## junction between GaP0.5625As0.4375 and Ga0.875In0.125P grown on GaAs(001)
ML-HSE06+SOC results
remark: this method failed a lab check
valence band lineup (GaAs0.4375P0.5625 measured from In0.125Ga0.875P): 0.16 eV

## YSi2(001) [I4_1/amd]/Cu2GeS3(010) [Cc] contact
ML-r2SCAN+rVV10 with HSE06 band edges results
remark: this method failed a lab check
electron Schottky barrier: 0.43 eV

## SrCaGe(001) [Pnma] with a Rh(100) [Fm-3m] overlayer
ML-r2SCAN+rVV10 results
remark: this method failed a lab check
work of separation: 2.83 J/m^2

## junction between PbSnO3 and Pb0.5Sr0.5TiO3 grown on NdScO3(001)
an ML model of a dielectric-dependent hybrid+SOC results
remark: this method failed a lab check
conduction band lineup (Sr0.5Pb0.5TiO3 measured from PbSnO3): -0.13 eV

## R-3m Sr3V2O8(01-12) on I4/mmm Ba2SnO4(001), fit 2
ML-r2SCAN+rVV10 with HSE06 band edges results
valence band lineup (Sr3V2O8 measured from Ba2SnO4): -1.71 eV

## (10-10)-oriented Li21HfZrAs3O10 surface (space group P6_322)
ML-r2SCAN results
ionization potential (IP): 2.84 eV

## Mn6TeO12 (space group R-3), (11-26) surface
ML-r2SCAN results
surface energy σ: 0.93 J/m^2

## (1 1 1)-oriented Mg6SbPN2 surface (space group Fm-3m)
ML-r2SCAN results
surface energy σ: 1.30 J/m^2